Estimated by a model fitted to DFT

## zinc-blende GaAs [F-43m], Mg on Ga's site next to Ta on Ga's site
ML-estimated HSE06 results
binding energy (positive if they attract) (Mg_Ga(-1) + Ta_Ga(0) → Mg_Ga–Ta_Ga(-1)): 0.07 eV

## α-Al2O3 [R-3c], As on Al's site next to La on Al's site
ML-HSE06 results
binding energy (positive if they attract) (Fermi level at mid-gap): 0.32 eV

## B4 zinc oxide, F–Ga complex (Fᵢ–Ga_Zn)
ML-estimated HSE06 results
binding energy (positive if they attract) (Ga_Zn(+1) + F_i(0) → Ga_Zn–F_i(+1)): 0.06 eV

## hexagonal gallium nitride, C–Ba complex (C_Ga–Ba_Ga)
ML-HSE06 results
binding energy (positive if they attract) (Ba_Ga(-1) + C_Ga(+1) → Ba_Ga–C_Ga(0)): 1.59 eV

## cubic scandia [Ia3̄], Cr–Be complex (Crᵢ–Be_Sc)
ML-predicted HSE06 results
binding energy (positive if they attract) (between neutral defects): 4.64 eV

## argutite (germania), Zn–F complex (Zn_Ge–F_O)
ML-estimated HSE06 results
binding energy (positive if they attract) (Fermi level at mid-gap): 1.4 eV

## m-hafnia, Y–As complex (Y_Hf–As_O)
estimated HSE06 results
remark: shallow levels aren't counted
transition level above valence band (+2/+1): 2.34 eV

## hexagonal lanthana [P3̄m1], Na–C complex (Naᵢ–C_O)
ML-estimated HSE06 results
remark: shallow levels aren't counted
transition level above valence band (+3/+1): 2.83 eV

## zinc-blende indium phosphide, Mn–Be complex (Mnᵢ–Be_In)
surrogate HSE06 results
binding energy (positive if they attract) (Fermi level at mid-gap): 0.9 eV

## zinc-blende Si₀.₅Ge₀.₅, Be–C complex (Beᵢ–C_Si), an ordered alloy
estimated HSE06 results
binding energy (positive if they attract) (C_Si(0) + Be_i(0) → C_Si–Be_i(0)): 0.67 eV

## 4H-silicon carbide, Cl–P complex (Clᵢ–P_Si)
ML-predicted HSE06 results
binding energy (positive if they attract) (Fermi level at the conduction band's bottom): 0.67 eV

## monoclinic ZrO2 [P21/c], Ca on Zr's site next to a vacancy of Zr
surrogate HSE06 results
remark: shallow levels aren't counted
transition level below conduction band (-2/-4): 3 eV

## disilicon dinitride oxide [Cmc2₁], Nb–N complex (Nb_Si–N_O)
ML-predicted HSE06 results
remark: shallow levels aren't counted
transition level below conduction band (+1/0): 5.8 eV

## c-indium(III) oxide, Ge–Ag complex (Ge_In–Ag_In)
surrogate HSE06 results
remark: shallow levels aren't counted
transition level above valence band (0/-1): 1.17 eV

## cubic gallium phosphide, La–C complex (La_Ga–C_P)
ML-HSE06 results
binding energy (positive if they attract) (Fermi level at the conduction band's bottom): 0.27 eV

## hafnon (hafnium silicate), oxygen–hafnium divacancy (v_O–v_Hf)
ML-HSE06 results
binding energy (positive if they attract) (Fermi level at the conduction band's bottom): -1.82 eV

## MgO [Fm-3m], C on Mg's site next to Zn on Mg's site
ML-estimated HSE06 results
binding energy (positive if they attract) (C_Mg(-2) + Zn_Mg(0) → C_Mg–Zn_Mg(-2)): 1.27 eV

## c-silicon, K–vacancy complex (Kᵢ–v_Si)
ML-HSE06 results
remark: shallow levels aren't counted
transition level below conduction band (+1/0): 0.9 eV

## zinc-blende aluminum arsenide, Na–Te complex (Naᵢ–Te_As)
ML-HSE06 results
remark: shallow levels aren't counted
transition level above valence band (+2/0): 1.93 eV

## monoclinic gallium(III) oxide, O–Y complex (Oᵢ–Y_Ga)
ML-HSE06 results
binding energy (positive if they attract) (Y_Ga(0) + O_i(0) → Y_Ga–O_i(0)): 0.42 eV

## cubic Y2O3 [Ia-3], S on O's site next to Sc on Y's site
ML-estimated HSE06 results
binding energy (positive if they attract) (S_O(-1) + Sc_Y(-1) → S_O–Sc_Y(-2)): 0.48 eV

## HfZrO4 [Pc], K on Zr's site next to interstitial Cu, an ordered alloy
estimated HSE06 results
remark: shallow levels aren't counted
transition level above valence band (+1/0): 1.33 eV

## 2H-molybdenum disulphide [P6₃/mmc], Na–Li complex (Naᵢ–Liᵢ)
ML-predicted HSE06 results
binding energy (positive if they attract) (Fermi level at the valence band's top): -0.35 eV

## β-silicon nitride [P6₃/m], Ta–Hf complex (Ta_Si–Hf_Si)
ML-predicted HSE06 results
binding energy (positive if they attract) (between neutral defects): 0.54 eV